At the ML-HSE06 + SOC level, an Al₀.₃₁₂₅Ga₀.₆₈₇₅As₀.₇₅P₀.₂₅/In₀.₁₂₅Al₀.₃₁₂₅Ga₀.₅₆₂₅As₀.₇₅P₀.₂₅ heterostructure on a (001) GaAs substrate shows a predicted band gap E_g of Al₀.₃₁₂₅Ga₀.₆₈₇₅As₀.₇₅P₀.₂₅ of 1.87 eV.
At the ML-HSE06 + SOC level, an AlGaAs (6.25% Al)/Ge heterostructure on a (001) GaAs substrate shows a predicted band gap E_g of Al₀.₀₆₂₅Ga₀.₉₃₇₅As of 1.35 eV.
According to ML-HSE06 + SOC, CdSe0.875Te0.125/Al0.125Ga0.875Sb on Zn0.5625Cd0.4375Te(110) has a predicted band gap E_g of CdSe₀.₈₇₅Te₀.₁₂₅ of 1.13 eV.
According to ML-HSE06 + SOC, an AlSb/GaAsSb (93.75% Sb) heterostructure on a (001) InP₀.₅Sb₀.₅ substrate has a predicted band gap E_g of AlSb of 1.48 eV.
According to ML-HSE06 + SOC, Al0.3125Ga0.6875As0.875P0.125/In0.25Al0.75As on GaAs(001) has a predicted band gap E_g of Al₀.₃₁₂₅Ga₀.₆₈₇₅As₀.₈₇₅P₀.₁₂₅ of 1.82 eV.
At the ML-HSE06 + SOC level, In0.6875Al0.3125Sb/In0.5625Al0.4375Sb on InSb(001) shows a predicted band gap E_g of In₀.₆₈₇₅Al₀.₃₁₂₅Sb of 0.417 eV.
At the ML-HSE06 + SOC level, an In₀.₂₅Ga₀.₇₅As₀.₇₅Sb₀.₂₅/In₀.₅Ga₀.₅As₀.₃₁₂₅Sb₀.₆₈₇₅ heterostructure on a (001) GaAs substrate shows a predicted band gap E_g of In₀.₂₅Ga₀.₇₅As₀.₇₅Sb₀.₂₅ of 0.65 eV.
At the ML-HSE06 + SOC level, an In₀.₃₁₂₅Al₀.₄₃₇₅Ga₀.₂₅As/ZnSeTe (6.25% Te) heterostructure on a (001) GaSb substrate shows a predicted band gap E_g of In₀.₃₁₂₅Al₀.₄₃₇₅Ga₀.₂₅As of 0.75 eV.
At the ML-HSE06 + SOC level, an In₀.₁₂₅Ga₀.₈₇₅As₀.₂₅Sb₀.₇₅/AlAs heterostructure on a (001) InP substrate shows a predicted band gap E_g of In₀.₁₂₅Ga₀.₈₇₅As₀.₂₅Sb₀.₇₅ of 0.506 eV.
At the ML-HSE06 + SOC level, an InGaSb (68.75% In)/GaAsSb (12.5% Sb) heterostructure on a (001) InAs₀.₅₆₂₅Sb₀.₄₃₇₅ substrate shows a predicted band gap E_g of In₀.₆₈₇₅Ga₀.₃₁₂₅Sb of 0.146 eV.
At the ML-HSE06 + SOC level, a Ge/Hg₀.₄₃₇₅Zn₀.₅₆₂₅S₀.₈₇₅Se₀.₀₆₂₅Te₀.₀₆₂₅ heterostructure on a (110) AlAs substrate shows a predicted band gap E_g of Ge of 0.65 eV.
At the ML-HSE06 + SOC level, a MgS/InGaP (56.25% In) heterostructure on a (001) GaAs substrate shows a predicted band gap E_g of MgS of 4.52 eV.